Values estimated by a neural network for real and hypothetical materials (not calculations):

| compound | space group | case | theory | workfunction [eV] |
|---|---|---|---|---|
| PuScSe4Zr | P-3m1, No. 164 | (10-10) slab | ML-r2SCAN meta-GGA | 4.27 |